Values estimated by a neural network for possibly hypothetical materials (not calculations).

When the GaSb (110)–ScPt interface is calculated with ML-r2SCAN, the areal energy density of the interface is 0.4 J/m². When the interface of AlAs with ZnTe, pseudomorphic on InAs(001) is calculated with ML-HSE06+SOC (remark: this method failed a lab check), the valence band lineup (AlAs measured from ZnTe) is -0.1 eV. When the (2 1 1) surface plane of hafnium rhodium carbide (HfRh3C) (space group Pm-3m) is calculated with ML-r2SCAN, the workfunction is 4.4 eV. When a Vac_K center in potassium cadmium telluride (K2Cd3Te4) (space group Pnma) (in the growth regime where the defect forms most readily) is calculated with ML-r²SCAN with HSE06 band edges (remark: further charges may be stable), the formation energy with the Fermi level at midgap is 0.1 eV.